Estimates, from a fitted model

NaAg9Te5 (ML-estimated formation enthalpy per atom: -0.15 eV per atom)

HfW (ML-estimated formation enthalpy per atom: -0.06 eV per atom)

YAl3H12 (ML-estimated formation enthalpy per atom: -0.20 eV per atom)

CuH6N2F2 (ML-estimated formation enthalpy per atom: -0.77 eV per atom)

BaNi (ML-estimated formation enthalpy per atom: -0.10 eV per atom)

N2Te (ML-estimated formation enthalpy per atom: 0.78 eV per atom)

V(TeO3)F (ML-estimated formation enthalpy per atom: -1.95 eV per atom)

Mg5NiGe3 (ML-estimated formation enthalpy per atom: -0.30 eV per atom)

Rb2V5B36 (ML-estimated formation enthalpy per atom: -0.47 eV per atom)

ZrN0.476O0.084 (ML-estimated formation enthalpy per atom: -1.53 eV per atom)